Q: What does ML-r2SCAN with HSE06's shift give for amorphous Ge36Te58Se6 (remark: a learned potential made the glass; this method failed a lab check)?
A: The predicted optical band gap (Tauc) is 0.49 eV.

Q: What does ML-r2SCAN with HSE06's shift give for amorphous Ge45Zr40Sb15 (remark: a learned potential made the glass; this method failed a lab check)?
A: The predicted optical band gap (Tauc) is 1.95 eV.

Q: What does ML-r2SCAN with HSE06's shift give for amorphous 76.9SiO₂·10.7P₂O₅·7.7Na₂O·4.7BaO (remark: a learned potential made the glass; this method failed a lab check)?
A: The predicted optical band gap (Tauc) is 7.01 eV.

Q: What does ML-r2SCAN with HSE06's shift give for amorphous Ge₁₉Si₈₁ (remark: a learned potential made the glass; this method failed a lab check)?
A: The predicted optical band gap (Tauc) is 1.27 eV.

Q: What does ML-r2SCAN with HSE06's shift give for amorphous Nb52Mg22Al16Hf10 oxynitride with 18% N (remark: a learned potential made the glass; this method failed a lab check)?
A: The predicted optical band gap (Tauc) is 3.64 eV.

Task: estimate the ML-r2SCAN with HSE06's shift result for amorphous 24.2La₂O₃·44.7ZnO·31.1SrO (remark: a learned potential made the glass; this method failed a lab check).
Answer: predicted optical band gap (Tauc) 3.86 eV

Task: estimate the ML-r2SCAN with HSE06's shift result for amorphous 79GeO₂·21HfO₂ (remark: a learned potential made the glass; this method failed a lab check).
Answer: predicted optical band gap (Tauc) 4.87 eV

Q: What does ML-r2SCAN with HSE06's shift give for amorphous Ge₃₅As₁₂Te₄₅Se₈ (remark: a learned potential made the glass; this method failed a lab check)?
A: The predicted optical band gap (Tauc) is 0.56 eV.

Task: estimate the ML-r2SCAN with HSE06's shift result for amorphous Ge₂₄Sb₆₀Se₁₆ (remark: a learned potential made the glass; this method failed a lab check).
Answer: predicted optical band gap (Tauc) 0.27 eV

Q: What does ML-r2SCAN with HSE06's shift give for amorphous 41.8Bi₂O₃·41.1WO₃·17TeO₂ (remark: a learned potential made the glass; this method failed a lab check)?
A: The predicted optical band gap (Tauc) is 3.58 eV.

Q: What does ML-r2SCAN with HSE06's shift give for amorphous P₁₅Se₈₅ (remark: a learned potential made the glass; this method failed a lab check)?
A: The predicted optical band gap (Tauc) is 1.49 eV.

Task: estimate the ML-r2SCAN with HSE06's shift result for amorphous Sn₀.₈₇Y₀.₁₃O₀.₅₉₅N₀.₈₉₃ (remark: a learned potential made the glass; this method failed a lab check).
Answer: predicted optical band gap (Tauc) 1.78 eV

Task: estimate the ML-r2SCAN with HSE06's shift result for amorphous Si₁₂Sb₄₀Se₄₈ (remark: a learned potential made the glass; this method failed a lab check).
Answer: predicted optical band gap (Tauc) 0.94 eV

Q: What does ML-r2SCAN with HSE06's shift give for amorphous 78.8SiO₂·17P₂O₅·4.2La₂O₃ (remark: a learned potential made the glass; this method failed a lab check)?
A: The predicted optical band gap (Tauc) is 6.93 eV.

Q: What does ML-r2SCAN with HSE06's shift give for amorphous 90.1SiO₂·9.9Lu₂O₃ (remark: a learned potential made the glass; this method failed a lab check)?
A: The predicted optical band gap (Tauc) is 6.61 eV.

Q: What does ML-r2SCAN with HSE06's shift give for amorphous 58.7HfO₂·25B₂O₃·16.2SiO₂ (remark: a learned potential made the glass; this method failed a lab check)?
A: The predicted optical band gap (Tauc) is 5.96 eV.